Surrogate-model predictions

monoclinic hafnia in P2₁/c, No. 14, Cu-Ca pair (CuHf–CaHf); ML-HSE06 hybrid DFT (remark: shallow levels aren't counted); trap depth E_c − E_t (2-/3-): 3.93 eV
sapphire (aluminum oxide), Si-P pair (SiAl–PAl); surrogate HSE06 hybrid DFT (remark: shallow levels aren't counted); trap level E_t − E_v (+/-): 5.68 eV
bulk 2H-molybdenum disulphide, Clᵢ diffusion, q=-1; surrogate HSE06 hybrid DFT; migration barrier: 0.95 eV
beta-gallium(III) oxide, Y-Ti pair (YGa–TiGa); surrogate HSE06 hybrid DFT; pair binding energy (positive means attraction) for (Ti_Ga–Y_Ga)⁺ formed from Ti_Ga⁺ + Y_Ga⁰: 0.14 eV
zinc-blende ZnS in F4̄3m, No. 216, S-Si pair (Sᵢ–Si_Zn); estimated HSE06 hybrid DFT; pair binding energy (positive means attraction) for (Si_Zn–Sᵢ)⁰ formed from Si_Zn⁰ + Sᵢ⁰: 1.72 eV
α-quartz germania, Nbᵢ diffusion, q=+3; surrogate r2SCAN meta-GGA; migration barrier: 1.69 eV
rutile tin dioxide, C-As pair (CO–AsO); ML-predicted HSE06 hybrid DFT; pair binding energy (positive means attraction) for neutral pair from neutral constituents: 2.94 eV
α-gallium nitride, S-Nb pair (SN–NbGa); ML-HSE06 hybrid DFT; pair binding energy (positive means attraction) for (Nb_Ga–S_N)²⁺ formed from Nb_Ga⁺ + S_N⁺: -0.42 eV